Estimated by a model fitted to DFT

hexagonal Pt2Ge(10-10) covered by cubic Ta3Al2C(100) | ML-predicted r2SCAN+rVV10 | work of separation: 4.68 J/m²
hexagonal TaB2(10-12) covered by tetragonal Sn(110) | ML-predicted r2SCAN+rVV10 | work of separation: 2.47 J/m²